Machine-learning estimates (not first-principles results):

When the interface between Hf (0001) and HfGeO$_{4}$ (112) (scheelite structure) is calculated with ML-r2SCAN+rVV10 (remark: this method failed a lab check), the work of separation is 3.38 J/m².

We ran ML-r2SCAN+rVV10 on Cd(0001) on MgF2(101) (rutile structure) (remark: this method failed a lab check) and found that its work of separation is 0.35 J/m².

When the interface between CuPd (110) and Pt$_{2}$Si (112) (ThH2 structure) is calculated with ML-r2SCAN+rVV10 (remark: this method failed a lab check), the work of separation is 3.32 J/m².

When Rh(111) on TaN-ended Ta2N(11−21) (ε-Fe2N structure) is calculated with ML-r2SCAN+rVV10 (remark: this method failed a lab check), the work of separation is 5.09 J/m².

When the interface between Co (0001) and MgB$_{2}$ (10$\bar{1}$1) (aluminium diboride structure) is calculated with ML-r2SCAN+rVV10 (remark: this method failed a lab check), the work of separation is 3.34 J/m².

We ran ML-r2SCAN+rVV10 on Os(0001) on YVO4(110) (zircon structure) (remark: this method failed a lab check) and found that its work of separation is 1.15 J/m².

We ran ML-r2SCAN+rVV10 on the interface between CoAl (110) and Ca-terminated CaSnO$_{3}$ (010) (orthorhombic perovskite structure) (remark: this method failed a lab check) and found that its work of separation is 1.12 J/m².

When RuAl(110) on Ca-ended CaSnO3(010) (orthorhombic perovskite structure) is calculated with ML-r2SCAN+rVV10 (remark: this method failed a lab check), the work of separation is 1.12 J/m².

When the interface between Au (111) and Li$_{3}$PO$_{4}$ (110) (lithiophosphate structure) is calculated with ML-r2SCAN+rVV10 (remark: this method failed a lab check), the work of separation is 0.48 J/m².

When the interface between Ir (111) and La$_{2}$SiO$_{5}$ (100) (X1 oxyorthosilicate structure) is calculated with ML-r2SCAN+rVV10 (remark: this method failed a lab check), the work of separation is 1.10 J/m².

We ran ML-r2SCAN+rVV10 on the interface between Au (001) and LaAlO$_{3}$ (11$\bar{2}$0) (rhombohedral perovskite structure) (remark: this method failed a lab check) and found that its work of separation is 0.92 J/m².

When the interface between Ce (001) and Ta-terminated Ta$_{2}$B (001) (CuAl2 structure) is calculated with ML-r2SCAN+rVV10 (remark: this method failed a lab check), the work of separation is 3.19 J/m².